compound  method  remark  low-frequency dielectric constant
amorphous tin zinc aluminum hafnium oxide (Sn0.61Zn0.18Al0.14Hf0.07O1.75)  ML-r2SCAN  a learned potential made the glass  14.3
amorphous Se-Sb-Ti (25 at.% Sb and 19 at.% Ti, balance Se)  ML-r2SCAN  a learned potential made the glass  25.6
amorphous zinc silicon sodium oxide (Zn0.35Si0.32Na0.33O1.155)  ML-r2SCAN  a learned potential made the glass  7.7
amorphous Hf58N42 oxide  ML-r2SCAN  a learned potential made the glass  14.6
amorphous S40Si40Te13Zn7 oxide  ML-r2SCAN  a learned potential made the glass  6.68
amorphous Hf-As-Ge-Sn (22 at.% As, 18 at.% Ge and 10 at.% Sn, balance Hf)  ML-r2SCAN  a learned potential made the glass  19.2
amorphous As-Se-Sb (37 at.% Se and 14 at.% Sb, balance As)  ML-r2SCAN  a learned potential made the glass  16.9
amorphous H51B21N24P4 at 2.335 g/cm³  ML-r2SCAN  a learned potential made the glass  6.64
amorphous ScBiON (37.1 at.% Sc, 8.7 at.% Bi, 24.9 at.% O and 29.2 at.% N)  ML-r2SCAN  a learned potential made the glass  26.5
amorphous indium zinc zirconium tin oxide (In0.34Zn0.25Zr0.23Sn0.18O1.58)  ML-r2SCAN  a learned potential made the glass  17.2
amorphous zinc gallium indium silicon oxide (Zn0.56Ga0.3In0.07Si0.07O1.255)  ML-r2SCAN  a learned potential made the glass  11.8
amorphous Si66H34 oxynitride with 36% N  ML-r2SCAN  a learned potential made the glass  5.23
amorphous gallium magnesium hafnium oxide (Ga0.57Mg0.26Hf0.17O1.455)  ML-r2SCAN  a learned potential made the glass  12.6
amorphous HfMgON (22.7 at.% Hf, 20.1 at.% Mg, 40.6 at.% O and 16.6 at.% N)  ML-r2SCAN  a learned potential made the glass  17.6
amorphous Te-Ge-Se (38 at.% Ge and 11 at.% Se, balance Te)  ML-r2SCAN  a learned potential made the glass  24.6
amorphous SiGaTiON (20.6 at.% Si, 12.9 at.% Ga, 6.9 at.% Ti, 30.4 at.% O and 29.2 at.% N)  ML-r2SCAN  a learned potential made the glass  11.0
amorphous SiLaAlON (26.7 at.% Si, 8.9 at.% La, 1.5 at.% Al, 51 at.% O and 12 at.% N)  ML-r2SCAN  a learned potential made the glass  9.8
amorphous As-S (32 at.% S, balance As)  ML-r2SCAN  a learned potential made the glass  11.6
amorphous AlLaBON (38.5 at.% Al, 3.5 at.% La, 1.7 at.% B, 37.7 at.% O and 18.6 at.% N)  ML-r2SCAN  a learned potential made the glass  10.6
amorphous As48S52  ML-r2SCAN  a learned potential made the glass  9.5
amorphous SiGeLuON (31.9 at.% Si, 5.2 at.% Ge, 2.8 at.% Lu, 24.1 at.% O and 36.1 at.% N)  ML-r2SCAN  a learned potential made the glass  8.0
amorphous tantalum tungsten phosphorus oxide (Ta0.75W0.19P0.06O2.595)  ML-r2SCAN  a learned potential made the glass  16.4
amorphous SiAlON (23.6 at.% Si, 13.9 at.% Al, 51.2 at.% O and 11.2 at.% N)  ML-r2SCAN  a learned potential made the glass  6.11
amorphous indium germanium barium tin oxide (In0.38Ge0.28Ba0.17Sn0.17O1.64)  ML-r2SCAN  a learned potential made the glass  13.0
amorphous Si/Hf-doped SnO2 (16 cation % Si and 7 cation % Hf)  ML-r2SCAN  a learned potential made the glass  13.2
amorphous hafnium yttrium zirconium oxide (Hf0.64Y0.18Zr0.18O1.91)  ML-r2SCAN  a learned potential made the glass  20.2
amorphous aluminum silicon tantalum zirconium oxide (Al0.53Si0.3Ta0.1Zr0.07O1.785)  ML-r2SCAN  a learned potential made the glass  8.0
amorphous As19Ge10Se71  ML-r2SCAN  a learned potential made the glass  9.1
amorphous germanium magnesium oxide (Ge0.51Mg0.49O1.51)  ML-r2SCAN  a learned potential made the glass  9.3
amorphous lanthanum zirconium germanium oxide (La0.5Zr0.32Ge0.18O1.75)  ML-r2SCAN  a learned potential made the glass  21.3
amorphous Ge-Ga-Te (35 at.% Ga and 20 at.% Te, balance Ge)  ML-r2SCAN  a learned potential made the glass  20.1
amorphous Si-P-O (cation ratio Si:P = 94:6)  ML-r2SCAN  a learned potential made the glass  3.81